Approximate values: calculated results with some random noise added.

In approximate r2SCAN, the E(4-/2-) - E_VBM associated with V_Zr in ordered Hf0.5Zr0.5O2 (Pc, ordered alloy) (remark: v_Zr can rearrange into a lower defect) is about 1.18 eV.
The approximate r2SCAN+rVV10 value of the ideal work of separation (W_sep) for Ta2N(11-2-1) on top of Cr2AlC(0001) is about 4.94 J/m^2.
Going by approximate r2SCAN+rVV10 with HSE06 band edges, the electron barrier from PtSeS into GaGeTe for a vertical GaGeTe/PtSeS heterostructure of monolayers should be 0.55 eV.
For V_Se-mediated S_Se diffusion in bulk 2H-WSe2 (P63/mmc, q=0), the upper limit of the migration energy for three-dimensional diffusion at the approximate r2SCAN level of theory is 5.5 eV.
The approximate r2SCAN prediction for the peak energy of the highest guest-atom jump of V_Hf-mediated Nb_Hf diffusion in polar orthorhombic HfO2 (Pca21, q=-3) (remark: The r2SCAN search in the smaller supercell gave a path whose top lies 0.3 eV above this path's highest saddle in that same cell) is 2.5 eV.
Density functional theory with approximate r2SCAN+rVV10 with HSE06 band edges puts the electron barrier from TmNiSb into Zn3P2 for P42/nmc Zn3P2(100) on F-43m TmNiSb(110) (remark: 4f levels left out) at -0.12 eV.
[approximate r2SCAN] The peak energy of the highest guest-atom jump for V_Ru-mediated Ta_Ru diffusion in hcp Ru (P63/mmc) is 1.32 eV.
For P on Si's site next to a vacancy of Hf in HfSiO4 (I41/amd) (remark: the host may rearrange around P_Si–v_Hf(+1); P_Si–v_Hf can rearrange into a lower defect), the approximate r2SCAN metastable E(0/1+) - E_VBM is 0.77 eV.
The predicted ideal work of separation (W_sep) for Cu3TaS4(100) on top of tetragonal ZrO2(001), using approximate r2SCAN+rVV10, is 1.17 J/m^2.
The table lists the approximate HSE06+SOC ΔΦ_Bn for silicon contacted by amorphous Ni0.50Si0.50 (sample 3) with B in place of Si at site 2 of plane 3 (4 neighboring Si atoms) as about 0.57 eV.
The table lists the approximate HSE06 (VASP, unrelaxed, k points: 2) ΔΦ_Bn for P for Si in plane 4 (site 1, with 4 Si as neighbours) at a contact of amorphous Ni0.50(Si,Ge)0.50 on Si0.5Ge0.5, sample 3 as -0.69 eV.
Result for V_Rh-mediated Sn_Rh diffusion in fcc Rh (Fm-3m), approximate r2SCAN level, E_form(vacancy): 1.7 eV.
